Estimated by a model fitted to DFT

{"compound": "TaN(10-10) [P-62m] deposited on B2 HoHg(111)", "method": "estimated r2SCAN+rVV10", "work of separation [J/m2]": 3.5}
{"compound": "monoclinic Zn2V2O7(110) deposited on tetragonal K2HgO2(110)", "method": "estimated r2SCAN+rVV10", "work of separation [J/m2]": 0.7}
{"compound": "orthorhombic InS(100) deposited on tetragonal BaO2(001)", "method": "estimated r2SCAN+rVV10", "work of separation [J/m2]": 0.33}
{"compound": "orthorhombic PbO(100) deposited on hexagonal MoTe2(0001)", "method": "estimated r2SCAN+rVV10", "work of separation [J/m2]": 0.28}
{"compound": "bct In(110) deposited on cubic ZrIr3(111)", "method": "estimated r2SCAN+rVV10", "work of separation [J/m2]": 3.01}
{"compound": "cubic NbC(100) deposited on cubic Sc4C3(100)", "method": "estimated r2SCAN+rVV10", "remark": "this method failed a lab check: work of separation", "work of separation [J/m2]": 2.61}
{"compound": "tetragonal K2UO4(001) deposited on orthorhombic OsP2(010)", "method": "estimated r2SCAN+rVV10", "work of separation [J/m2]": 0.34}
{"compound": "tetragonal TaAs(001) deposited on face-centered cubic Pd(111)", "method": "estimated r2SCAN+rVV10", "work of separation [J/m2]": 5.39}
{"compound": "tetragonal FeNi(100) deposited on trigonal BeF2(10-10)", "method": "estimated r2SCAN+rVV10", "remark": "this method failed a lab check: work of separation", "work of separation [J/m2]": 0.78}
{"compound": "Zr(0001)/C-terminated Ti3AlC(001)", "method": "estimated r2SCAN+rVV10", "remark": "this method has passed no lab check, and failed one on pairs that react", "work of separation [J/m2]": 3.75}
{"compound": "rhombohedral La4Ti3O12(10-14) deposited on orthorhombic PdS2(001)", "method": "estimated r2SCAN+rVV10", "work of separation [J/m2]": 0.51}
{"compound": "CsCl-type YbPd(110) deposited on monoclinic MgV2O6(001)", "method": "estimated r2SCAN+rVV10", "remark": "this method failed a lab check: work of separation", "work of separation [J/m2]": 2.02}
{"compound": "D0a Cu3Al(100) deposited on body-centered cubic V(110)", "method": "estimated r2SCAN+rVV10", "work of separation [J/m2]": 4.01}
{"compound": "Fddd TiSi2(010) on Pm-3m LaZn(110)", "method": "estimated r2SCAN+rVV10", "work of separation [J/m2]": 2.4}
{"compound": "P63/mmc Hf2S(0001) on Pa-3 PdSb2(111)", "method": "estimated r2SCAN+rVV10", "work of separation [J/m2]": 3.55}
{"compound": "orthorhombic IrGe(101) deposited on monoclinic Ni3Sn4(20-1)", "method": "estimated r2SCAN+rVV10", "work of separation [J/m2]": 2.32}
{"compound": "cubic SrCl2(111) deposited on NaCl-type NaH(100)", "method": "estimated r2SCAN+rVV10", "work of separation [J/m2]": 0.18}
{"compound": "CuPd(110)/NiSi(210)", "method": "estimated r2SCAN+rVV10", "remark": "this method has passed no lab check, and failed one on pairs that react", "work of separation [J/m2]": 3.5}
{"compound": "L12-ordered CuAu3(110) deposited on rhombohedral BaTiO3(11-20)", "method": "estimated r2SCAN+rVV10", "remark": "this method failed a lab check: work of separation", "work of separation [J/m2]": 1.33}
{"compound": "tetragonal Mo5Ge3(101) deposited on orthorhombic Cu2GeTe3(121)", "method": "estimated r2SCAN+rVV10", "work of separation [J/m2]": 2.63}
{"compound": "Fm-3m LaBi(100) on Im-3m V(110)", "method": "estimated r2SCAN+rVV10", "work of separation [J/m2]": 2.11}
{"compound": "P21/m TaSe3(001) on Imm2 Cu2GeTe3(010)", "method": "estimated r2SCAN+rVV10", "work of separation [J/m2]": 0.32}
{"compound": "Fm-3m Co(110) on P-3m1 HfTe2(0001)", "method": "estimated r2SCAN+rVV10", "work of separation [J/m2]": 1.27}
{"compound": "Im-3m Fe(110) on P-62m CaAgP(0001)", "method": "estimated r2SCAN+rVV10", "remark": "this method failed a lab check: work of separation", "work of separation [J/m2]": 1.34}